Estimated by a model fitted to DFT

{"compound": "I-42d CuGaS2(110)/P42/m PdS(101) interface", "method": "surrogate r2SCAN+rVV10", "work of separation (WoS) [J/m^2]": 1.06}
{"compound": "Pbcn V2C(010)/P6222 NbGe2(0001) interface", "method": "surrogate r2SCAN+rVV10", "work of separation (WoS) [J/m^2]": 4.23}
{"compound": "Im-3m V(110)/Pmn21 Ag3AsS4(110) interface", "method": "surrogate r2SCAN+rVV10", "remark": "this method failed a lab check: work of separation", "work of separation (WoS) [J/m^2]": 3.65}
{"compound": "Cmce Ga(001) on Fd-3m Si(110)", "method": "surrogate r2SCAN+rVV10", "remark": "this method failed a lab check: work of separation", "work of separation (WoS) [J/m^2]": 1.78}
{"compound": "I41/amd Mo2N(100) on Pm-3m AuZn(111)", "method": "surrogate r2SCAN+rVV10", "work of separation (WoS) [J/m^2]": 2.68}
{"compound": "P-421c Pd4S(001) on Fm-3m HfC(100)", "method": "surrogate r2SCAN+rVV10", "work of separation (WoS) [J/m^2]": 3.15}
{"compound": "Pm-3m TiRu(100)/Pnma PtGe(011) interface", "method": "surrogate r2SCAN+rVV10", "work of separation (WoS) [J/m^2]": 3.56}
{"compound": "Fm-3m LaH2(111)/Pm-3m CoGa(110) interface", "method": "surrogate r2SCAN+rVV10", "work of separation (WoS) [J/m^2]": 2.07}
{"compound": "P63mc Ru7B3(10-10)/P4/mmm PdHg(101) interface", "method": "surrogate r2SCAN+rVV10", "work of separation (WoS) [J/m^2]": 2.96}
{"compound": "La(111)/Na2O(110) interface", "method": "surrogate r2SCAN+rVV10", "remark": "this method failed a lab check: a work of adhesion's change between two substrates", "interfacial cleavage energy [J/m^2]": 1.49}
{"compound": "F-43m GaAs(110)/I-42d CaGeN2(001) interface", "method": "surrogate r2SCAN+rVV10", "work of separation (WoS) [J/m^2]": 1.18}
{"compound": "P212121 BeO2H2(101)/Pa-3 RuTe2(111) interface", "method": "surrogate r2SCAN+rVV10", "work of separation (WoS) [J/m^2]": 0.39}
{"compound": "Ibam Ba2ZnAs2(010)/P4/nmm BaZrN2(001) interface", "method": "surrogate r2SCAN+rVV10", "work of separation (WoS) [J/m^2]": 0.51}
{"compound": "Fd-3m MgAl2O4(100)/I-42d ZnSnP2(100) interface", "method": "surrogate r2SCAN+rVV10", "work of separation (WoS) [J/m^2]": 1.19}
{"compound": "P6422 TaSi2(0001) on F-43m InP(111)B", "method": "surrogate r2SCAN+rVV10", "remark": "this method failed a lab check: work of separation", "work of separation (WoS) [J/m^2]": 2.02}
{"compound": "Cmcm CaTi2O4(021)/I4/mmm HfH2(112) interface", "method": "surrogate r2SCAN+rVV10", "work of separation (WoS) [J/m^2]": 2.71}